Machine-learning estimates, not calculations

ML-r2SCAN+rVV10 run on Cmcm YGe3(010) on Pbcn FeAl3Si2(001) finished: work of separation per unit area = 2.54 J m⁻²
ML-r2SCAN+rVV10 run on orthorhombic germanium selenide (001)/monoclinic zinc pyrovanadate (021) finished: work of separation per unit area = 0.37 J m⁻²
ML-r2SCAN+rVV10 run on Fm-3m Au(110) on P4/mmm TaRu(110) finished: work of separation per unit area = 3.48 J m⁻²
ML-r2SCAN+rVV10 run on cubic BaMoO3(100)/rhombohedral copper indium oxide (01-12) (remark: this method failed a lab check: work of separation) finished: work of separation per unit area = 1.29 J m⁻²
ML-r2SCAN+rVV10 run on monoclinic arsenic telluride (100)/tetragonal silver aluminum sulfide (110) finished: work of separation per unit area = 0.41 J m⁻²
ML-r2SCAN+rVV10 run on I4/mcm Cr5B3(101) on Fm-3m La(110) finished: work of separation per unit area = 3.51 J m⁻²
ML-r2SCAN+rVV10 run on lead(001) coating on lanthanum gallate (100) (remark: this method failed a lab check: a work of adhesion's change between two substrates) finished: interface separation energy = 0.57 J m⁻²
ML-r2SCAN+rVV10 run on palmierite-type strontium orthovanadate (01-12)/cubic gallium nitride (110) finished: work of separation per unit area = 1.28 J m⁻²
ML-r2SCAN+rVV10 run on tetragonal zirconium trialuminide (001)/cubic gallium antimonide (100) (remark: this method failed a lab check: work of separation) finished: work of separation per unit area = 1.62 J m⁻²
ML-r2SCAN+rVV10 run on C15 YRh2(111)/orthorhombic calcium chloride (110) (remark: this method failed a lab check: work of separation) finished: work of separation per unit area = 0.88 J m⁻²
ML-r2SCAN+rVV10 run on R-3 MgTiO3(01-12) on P2/c GdTaO4(001) finished: work of separation per unit area = 2.47 J m⁻²
ML-r2SCAN+rVV10 run on AuCu3-type TmIn3(111)/CsCl-type SmRh(111) finished: work of separation per unit area = 2.61 J m⁻²